These calculated values have been blurred a little, so none is exact.

Note on the (Hf_{Si} + F_{O}) complex in alpha-quartz silica (P3₂21, no. 154): metastable (0/1-) CTL above the VBM with approximate r²SCAN is about 3.8 eV.
Note that the approximate HSE06 metastable (0/1-) CTL above the VBM for the (V_{O} + Si_{Al}) complex in α-alumina (remark: Si_Al–v_O can rearrange into a lower defect) is about 5.88 eV.
Our approximate r²SCAN estimate of the metastable (1-/2-) CTL above the VBM for the (W_{Hf} + S_{O}) complex in monoclinic hafnium oxide (remark: a level of S_O–W_Hf may be missing) is 4.15 eV.
Modelling the (V_{N} + Be_{Ga}) complex in wurtzite gallium nitride (P6₃mc, no. 186) with approximate HSE06, one finds that the metastable (1+/0) CTL above the VBM is about 1.10 eV.
Method: approximate HSE06; property: metastable (2-/3-) CTL above the VBM; structure: the (Oᵢ + P_{Si}) complex in beta-silicon nitride (remark: the host may rearrange around P_Si–O_i(-3)); value: 3.97 eV.
According to approximate r²SCAN, the metastable (2-/3-) CTL above the VBM for the (Sr_{Hf} + Ba_{Hf}) complex in monoclinic hafnium oxide equals about 1.5 eV.
This section concerns a vacancy of N next to interstitial H in wurtzite AlN (P63mc), whose metastable (1+/0) CTL above the VBM in approximate r²SCAN is 2.54 eV.
For the metastable (2+/1+) CTL above the VBM for a vacancy of In next to a vacancy of O in bixbyite In2O3 (Ia-3) (remark: the host may rearrange around v_In–v_O(+2)), the approximate HSE06 value is 2.09 eV.
